At the ML-r²SCAN level, Ta9B16Ti25 (P3) shows a predicted band gap of 0.00 eV.